Predictions of a model fitted to DFT for materials that may not exist

When NaY(SO4)2 (C2/m) is calculated with ML-r²SCAN, the hole mass is 4.4 m0.

When cubic calcium fluosilicate (Fm-3m, No. 225) is calculated with ML-r²SCAN, the hole mass is 7.2 m0.

When trigonal LiAgSnBr6 (P312, No. 149) is calculated with ML-r2SCAN+rVV10, the hole mass is 1.79 m0.

When cubic magnesium metasilicate perovskite is calculated with ML-r2SCAN, averaged at 300 K, over all directions, the average hole effective mass is 1.42 m0.

When trigonal RbAgCeF6 (P312, No. 149) is calculated with ML-r²SCAN, the hole mass is 44 m0.

We ran ML-r2SCAN+U+rVV10 on C4H14N2O10I2V2 (P-1) and found that its hole mass is 6.3 m0.

We ran ML-r2SCAN+rVV10 on YLaTe3 (P21/m) and found that its hole mass is 0.53 m0.

When rhombohedral KNa2InCl6 (R3, No. 146) is calculated with ML-r2SCAN+rVV10, the hole mass is 17.7 m0.

When rhombohedral HoGaF6 (R-3, No. 148) is calculated with ML-r²SCAN, the hole mass is 9.0 m0.

When monoclinic CsRbBeI4 (P2_1/m, No. 11) is calculated with ML-r2SCAN+rVV10, the hole mass is 1.19 m0.

When orthorhombic Bi2Cu(SeO3)4 (Fmm2, No. 42) is calculated with ML-r2SCAN+U, the hole mass is 8.9 m0.

We ran ML-r²SCAN on Zr3Ni4Sb2Bi2 (I-42m) and found that its hole mass is 0.75 m0.

When triclinic Sc2SiSnO6 (P-1, No. 2) is calculated with ML-r2SCAN, without spin-orbit coupling, averaged at 300 K, over all directions, the average hole effective mass is 2.80 m0.

When AgAuCl4 (P21/c) is calculated with ML-r2SCAN+rVV10, the hole mass is 1.98 m0.

When Sr2BiRuO6 (P21/c) is calculated with ML-r²SCAN, the hole mass is 0.85 m0.

When triclinic C20H16Cl4O16Pr2 (P-1, No. 2) is calculated with ML-r2SCAN+rVV10, the hole mass is 8.2 m0.

We ran ML-r2SCAN+U on olivine-type lithium magnesium orthophosphate and found that its hole mass is 3.6 m0.

We ran ML-r²SCAN on tetragonal SrB2Se4 (I-4m2, No. 119) and found that its hole mass is 0.78 m0.

When monoclinic ScGa3N4 (Cm, No. 8) is calculated with ML-r2SCAN+rVV10, the hole mass is 2.10 m0.

When tetragonal Ba3SnS5 (I4/mcm, No. 140) is calculated with ML-r2SCAN+rVV10, the hole mass is 0.96 m0.

We ran ML-r2SCAN+U on monoclinic Ca2TiMoO6 (P2_1/c, No. 14) and found that its hole mass is 5.0 m0.

We ran ML-r2SCAN+U on CdMn2WO6 (P-1) and found that its hole mass is 5.6 m0.

When tetragonal K2CaF4 (I4/mmm, No. 139) is calculated with ML-r²SCAN, the hole mass is 6.6 m0.

We ran ML-r2SCAN+rVV10 on monoclinic Bi4OsBr4 (C2/c, No. 15) and found that its hole mass is 2.03 m0.

We ran ML-r2SCAN+rVV10 on Ba3B2Se6 (C2/c) and found that its hole mass is 1.20 m0.

When CsSrIrH6 (F-43m) is calculated with ML-r²SCAN, the hole mass is 35 m0.

We ran ML-r2SCAN+rVV10 on rhombohedral BaSrAsBr (R3m, No. 160) and found that its hole mass is 3.6 m0.

We ran ML-r²SCAN on tetragonal K2Ac2Ti3O10 (I4/mmm, No. 139) and found that its hole mass is 3.5 m0.

When orthorhombic CuCPtO4 (Imma, No. 74) is calculated with ML-r²SCAN, the hole mass is 2.23 m0.

When monoclinic NaNpBr5 (C2/c, No. 15) is calculated with ML-r2SCAN+rVV10, the hole mass is 8.4 m0.

We ran ML-r2SCAN+U+rVV10 on triclinic PaTiNiI2Cl6 (P-1, No. 2) and found that its hole mass is 13.9 m0.

We ran ML-r²SCAN on KLiZn2O3 (P42/mnm) and found that its hole mass is 2.51 m0.